Surrogate-model predictions for real and hypothetical materials.

We ran ML-r2SCAN+rVV10 on amorphous Ga0.44In0.38Sn0.18Ox (remark: a learned potential made the glass) and found that its Young's modulus is 117 GPa.

When amorphous Te68Co21Zn11 oxide is calculated with ML-r2SCAN+rVV10 (remark: a learned potential made the glass), the Young's modulus is 49 GPa.

We ran ML-r2SCAN+rVV10 on amorphous Hf0.78Al0.07H0.15 (density 2.168 g/cm³) (remark: a learned potential made the glass) and found that its Young's modulus is 99 GPa.

We ran ML-r2SCAN+rVV10 on amorphous Al71Sr15W14 oxynitride with 48% N (remark: a learned potential made the glass) and found that its Young's modulus is 138 GPa.